{"formula": "CrSi2-type HfSn2", "case": "(11-20) surface plane", "xc": "ML-r2SCAN", "E_surf [J/m2]": 1.17}
{"formula": "ErPt3/ZnSe(001)", "xc": "ML-r2SCAN", "interface energy [J/m2]": 0.37}
{"formula": "amorphous Si71Ta29 oxynitride with 21% N", "xc": "an ML model of a learned potential", "density [g cm⁻³]": 3.94}
{"formula": "amorphous Sb61Al27Ti12 oxynitride with 20% N", "xc": "an ML model of a learned potential", "density [g cm⁻³]": 4.66}
{"formula": "ferric sulfide", "sg": "Pbcn", "xc": "ML-HSEsol", "predicted band gap E_g [eV]": 1.10}
{"formula": "SmMgIn2", "sg": "Cmcm", "xc": "ML-r2SCAN, quasi-harmonic to first order", "r²SCAN orientation-averaged coefficient of linear thermal expansion at 300 K [×10⁻⁶ K⁻¹]": 16.4}
{"formula": "single-layer PbI2 in contact with Ag(100)", "xc": "ML-r2SCAN+rVV10 with HSE06 band edges", "remark": "this method failed a lab check", "φ_Bn [eV]": -0.25}
{"formula": "ErTi3Ga20Ni3Pd", "sg": "I4/mmm", "xc": "ML-r2SCAN", "plasma energy [eV]": 3.42}
{"formula": "C2ClF3", "sg": "P213", "xc": "an ML model of an optimally tuned hybrid with spin-orbit coupling", "predicted band gap E_g [eV]": 9.62}
{"formula": "Fm-3m HfC(100) on I-43d Th3P4(100)", "xc": "ML-r2SCAN+rVV10 with HSE06 band edges", "remark": "this method failed a lab check", "φ_Bn [eV]": 0.00}
{"formula": "MgZnB3OsW3", "sg": "P1", "case": "(10-1) surface plane", "xc": "ML-RPBE", "RPBE adsorption energy of H [eV]": -0.73}
{"formula": "NaY2PtO6", "sg": "P21/c", "xc": "ML-r2SCAN", "heat of formation [eV atom⁻¹]": -2.41}